Rough figures, taken from calculations and perturbed at random

α-Al2O3, nearest-neighbour pair of Ca at a site normally held by Al and substitutional Ge on the Al site by approximate HSE06 (remark: some electrons of Ca_Al–Ge_Al(-4) may be the host's own; some electrons of Ge_Al(-3) may be the host's own) => binding energy (positive if they attract) (Fermi level at the conduction band's bottom) -1.12 eV
InGaZnO4 (P2/m), N_O-N_O complex, an ordered alloy by approximate HSE06 => transition level above valence band (+1/-1) 2.75 eV
wurtzite AlN, Ti_Al substitution by approximate HSE06 => thermodynamic 0/-1 level above the valence band 5.44 eV
HfO2 (Pca21), V_Hf-H_i complex by approximate HSE06 (remark: the host may rearrange around v_Hf–H_i(+2); a lower state of v_Hf–H_i(+2) may be missing; the host may rearrange around v_Hf–H_i(+1)) => E(+2/+1) − E_VBM 0.7 eV
zinc-blende GaAs (F-43m), In on Ga's site next to Se on As's site by approximate HSE06 => neutral complex dissociation energy 0.16 eV
4H-SiC, S(Si) diffusing via V(Si) [-2] by approximate r2SCAN => long-range migration barrier (within the (0 0 1) plane) 5.19 eV
zinc-blende GaP, complex of Cd at a Ga site and a P vacancy by approximate HSE06 => transition level above valence band (0/-1) 1.84 eV
2H-MoS2 (P63/mmc), W on Mo's site next to a vacancy of S by approximate HSE06 => binding energy at E_F = the conduction band's bottom -0.36 eV